# Predictions of a model fitted to DFT for real and hypothetical materials

With ML-DFT-HSE06, we obtain for YSiHBrF3 in Cmcm, orthorhombic an estimated energy gap of 3.43 eV. Calculations on MoW2Te4S2 in R3m, rhombohedral with ML-DFT-HSE06 yield an estimated energy gap of 0.25 eV. With ML-GW (G₀W₀@r²SCAN), we obtain for BaSn(AsO4)2 in C2/m an estimated energy gap of 6.01 eV. Calculations on TiSr2K4P4 in Cc, monoclinic with ML-DFT-HSE06 yield an estimated energy gap of 1.96 eV. With ML-DFT-HSE06, we obtain for Rb2B5S5 in P-1, triclinic an estimated energy gap of 3.81 eV. With ML-DFT-HSE06, we obtain for Tl6SrBa3Sb2O12 in P-1, triclinic an estimated energy gap of 2.61 eV. With ML-GW (G₀W₀@r²SCAN), we obtain for Re2Cu3O10 in R-3m, rhombohedral an estimated energy gap of 2.66 eV. With ML-DFT-HSE06, we obtain for InZnMgAsN4 in Pc, monoclinic an estimated energy gap of 2.73 eV. Calculations on Sn2Cu3O14N2Se2 in P21, monoclinic with ML-DFT-HSE06 yield an estimated energy gap of 3.51 eV. Calculations on In4Zn23MgCa6 in P-6, hexagonal with ML-DFT-HSE06 yield an estimated energy gap of 0.00 eV. Calculations on Nb2Ge6S3O in Pc with ML-DFT-HSE06 yield an estimated energy gap of 0.00 eV. Calculations on RbAl3P6O20 in Aea2 with ML-DFT-HSE06 yield an estimated energy gap of 7.45 eV.